Na2HgGeTe2S2 (P1, No. 1)
functional: ML-r2SCAN
cohesion energy: 2.8 eV/atom

Hf2VN4 (P6_3/mmc, No. 194)
functional: ML-r2SCAN
total density of states (TDOS) at EF: 0.27 per eV per atom

H0.52C0.48 glass (1.947 g/cm3)
functional: ML-r2SCAN+rVV10
remark: a learned potential made the glass; the potential biases the coordination
average atomic coordination: 4

HgMoTe2 (P6_3/mmc, No. 194)
functional: ML-r2SCAN
bulk modulus (K): 31 GPa

Cu3GeSe4 (Pmn2_1, No. 31)
functional: ML-r2SCAN
mean sound velocity vm: 2.4 km/s

Na4Sn3F10 (C2/c, No. 15)
functional: ML-r2SCAN + spin-orbit coupling
valence-band spin-splitting energy: 0.0 meV

FePdY3Se (P21)
functional: ML-PBEsol
elastic modulus: 82 GPa

Pr2Te2Se (P-3m1, No. 164)
functional: ML-r2SCAN
C12: 33 GPa

Ba4Y5Ir (Pm-3m, No. 221)
functional: ML-r2SCAN
C12: 13 GPa

Hg0.0625Zn0.9375S0.875Se0.125/GaAs on Zn0.4375Mg0.5625S(110)
functional: ML-HSE06 + spin-orbit coupling
estimated Eg(Hg0.0625Zn0.9375S0.875Se0.125): 2.7 eV

Hg3TaO4 (P1, No. 1)
functional: ML-r2SCAN + spin-orbit coupling
r2SCAN Eg w/ SOC: 1.7 eV

Li2NaH3 (C2/c, No. 15)
functional: ML-r2SCAN shifted to the HSE06 gap
RI at 589 nm: 1.8

InRuO4 (R-3m)
functional: ML-r2SCAN
max. atomic moment: 1.4 μ_B

CdBeSe2 (I-42d)
functional: ML-r2SCAN
largest shear piezoelectric strain coefficient: 2.8 pC/N

Na5Ca10Br2Cl2F21 (C2/m, No. 12)
functional: ML-r2SCAN
estimated Eg^dir: 5.6 eV

Suzuki phase Na6CdCl8, lithium dopant on a cadmium site (Li_Cd), defect formation energy minimized over growth conditions
functional: ML-r2SCAN with HSE06 band edges
remark: further charges may be stable
formation energy E_f of the defect with charge 0 for a Fermi level at the top of the valence band: 2.2 eV